Approximate values from a learned model for materials that may not exist (not simulated directly).

ML-HSE06 predicts that orthorhombic lead zirconium oxide (PbZrO₃) (space group Pbam, #55) (remark: without LO-TO splitting) has a highest optical phonon frequency at Γ of 798 cm^-1.